A fitted model's guesses for possibly hypothetical materials

1. nickel-silicon-boron glass (75 at.% Ni, 6 at.% Si and 19 at.% B): ML-DFT (r2SCAN) (remark: a learned potential made the glass) density (d) 8.2 g/cm^3
2. amorphous Hf-doped Li₂O (10 cation % Hf): ML-r2SCAN+rVV10 (remark: a learned potential made the glass) density (d) 3.5 g/cm^3
3. amorphous Hf₃₁.₁Sc₄.₂O₅₆.₉N₇.₈: ML-r2SCAN+rVV10 (remark: a learned potential made the glass) density (d) 9.1 g/cm^3
4. amorphous In51La49 oxide: ML-r2SCAN+rVV10 (remark: a learned potential made the glass) density (d) 6.5 g/cm^3